Predictions of a model fitted to DFT for materials that may not exist (not simulated directly)

Calculations on a film of Sb2Se3 (101) on Sr2Si (001) with ML-r2SCAN+rVV10 with HSE06 band edges yield a valence offset (film less substrate) of -0.8 eV.
With ML-r2SCAN+rVV10 with HSE06 band edges, we obtain for a film of CaHCl (001) on monoclinic BiVO4 (110) a valence offset (film less substrate) of -0.4 eV.
With ML-r2SCAN+rVV10 with HSE06 band edges, we obtain for a film of SrTiO3 (100) on triclinic HfZrO4 (001) [baddeleyite (001)] a valence offset (film less substrate) of 0.6 eV.
With ML-r2SCAN+rVV10 with HSE06 band edges, we obtain for a film of Ba2ZrS4 (001) on TmNiSb (110) (remark: 4f levels left out) a valence offset (film less substrate) of -2.1 eV.